Machine-learning estimates (not simulated directly).

| Crystal | Symmetry | Case | Theory | Remark | Result |
|---|---|---|---|---|---|
| LiNaPo | #129 | N dopant on a Po site | ML-hybrid DFT (HSE06) | further charges may be stable | transition level below conduction band (0/-1) 0.98 eV |
| Li₂SiS₃ | #36 | - | ML-DFT (r2SCAN) | - | largest harvesting figure 0.98 GPa |